Estimates from a network trained on simulations for known or invented materials (not calculations):

ML-r2SCAN run on Mo2Ni11Co2Sc3 (P4/mnc, No. 128), neutral Ni vacancy defect (VNi), nickel-rich environment finished: formation energy E_f = 1.31 eV
ML-r2SCAN run on Al4Pd6Sr (P-6m2, No. 187), neutral Al vacancy defect (VAl), aluminum-rich environment finished: formation energy E_f = 2.16 eV
ML-r2SCAN run on Ni7Pd12Ca2 (P-6, No. 174), neutral Pd vacancy defect (VPd), palladium-rich environment finished: formation energy E_f = 0.94 eV
ML-r2SCAN run on Ga2Rh3Hf2 (R3m, No. 160), neutral Ga vacancy defect (VGa), gallium-rich environment finished: formation energy E_f = 2.21 eV
ML-r2SCAN run on La2As2O7 (P21, No. 4), neutral O vacancy defect (VO), oxygen-rich environment finished: formation energy E_f = 2.50 eV
ML-r2SCAN run on Ti3SiN2 (P63/mmc, No. 194), neutral Si vacancy defect (VSi), silicon-rich environment finished: formation energy E_f = 1.54 eV
ML-r2SCAN run on Rh12Fe5Mn5Mg2 (Cmce, No. 64), neutral Mg vacancy defect (VMg), magnesium-rich environment finished: formation energy E_f = 2.82 eV
ML-r2SCAN run on TaZnBa2O6 (Fm-3m, No. 225), neutral O vacancy defect (VO), oxygen-rich environment finished: formation energy E_f = -0.27 eV
ML-r2SCAN run on Sn3Au2 (P63/mmc, No. 194), neutral Au vacancy defect (VAu), gold-rich environment finished: formation energy E_f = 0.79 eV
ML-r2SCAN+rVV10 run on HfBa2Te4 (I4/mmm, No. 139), neutral Te vacancy defect (VTe), tellurium-rich environment finished: formation energy E_f = 2.14 eV
ML-r2SCAN run on Ti2NiN3 (P-3m1, No. 164), neutral N vacancy defect (VN), nitrogen-rich environment finished: formation energy E_f = 0.75 eV
ML-r2SCAN run on kesterite-type CuLi2PS4, neutral S vacancy defect (VS), sulfur-rich environment finished: formation energy E_f = 2.05 eV
ML-r2SCAN run on GaV4C3 (P63/mmc, No. 194), neutral C vacancy defect (Va_C), carbon-rich environment finished: formation energy E_f = 0.64 eV
ML-r2SCAN run on ZnTa2B (P63/mmc, No. 194), neutral Ta vacancy defect (VTa), tantalum-rich environment finished: formation energy E_f = 4.06 eV
ML-r2SCAN run on Ir2Ba5 (C2/c, No. 15), neutral Ir vacancy defect (VIr), iridium-rich environment finished: formation energy E_f = 0.61 eV
ML-r2SCAN run on Zr8Sn (I41/amd, No. 141), neutral Zr vacancy defect (VZr), zirconium-rich environment finished: formation energy E_f = 1.55 eV
ML-r2SCAN run on nickel metasilicate (C2/c, No. 15), neutral O vacancy defect (VO), oxygen-rich environment finished: formation energy E_f = 5.36 eV
ML-r2SCAN run on Al6GaIn8AgO24 (C2/m, No. 12), neutral O vacancy defect (VO), oxygen-rich environment finished: formation energy E_f = 1.19 eV
ML-r2SCAN run on Pt3Y4Si (Pm, No. 6), neutral Y vacancy defect (VY), yttrium-rich environment finished: formation energy E_f = 3.35 eV
ML-r2SCAN run on MgGeB2 (P42/mmc, No. 131), neutral Ge vacancy defect (VGe), germanium-rich environment finished: formation energy E_f = 1.53 eV
ML-r2SCAN+rVV10 run on KSbS2 (R-3m), neutral S vacancy, S-rich finished: formation energy E_f = 2.16 eV
ML-r2SCAN run on L12 ZnCu3, neutral Zn vacancy defect (VZn), zinc-rich environment finished: formation energy E_f = 1.51 eV
ML-r2SCAN run on BiRh2Y5 (I4/mcm, No. 140), neutral Y vacancy defect (VY), yttrium-rich environment finished: formation energy E_f = 1.46 eV
ML-r2SCAN run on RuSb (P42/mnm, No. 136), neutral Ru vacancy defect (VRu), ruthenium-rich environment finished: formation energy E_f = -0.08 eV